Surrogate-model predictions

monoclinic HfO2 [P21/c], extra, interstitial Cu atom next to a N_i interstitial by ML-HSE06 (remark: shallow levels aren't counted) → +4/+3 charge-state transition energy above the VBM 1.49 eV
θ-Al2O3 [C2/m], substitutional Sc on the Al sublattice paired with an extra, interstitial Cl atom by ML-HSE06 (remark: shallow levels aren't counted) → +1/0 level, VBM-referenced 2.3 eV